ML-r2SCAN predicts that amorphous As28Ag16Sb56 (remark: a learned potential made the glass) has a static dielectric constant of 36.

ML-r2SCAN gives amorphous Hf69Ta18Zr13 oxide (remark: a learned potential made the glass) a static dielectric constant of 20.